Approximate values from a learned model for materials that may not exist (not calculations).

Compound & Theory & Remark & Unrelaxed work of separation [J/m²] \\
\hline
largely disordered Cd–a-HfO$_2$ interface, interfacial oxygen 7 nm⁻² & ML-DFT-r2SCAN & a learned potential made the glass & 3.37 \\